ML-DFT (PBEsol) gives Mn [R-3] a predicted band-gap energy of 0.00 eV.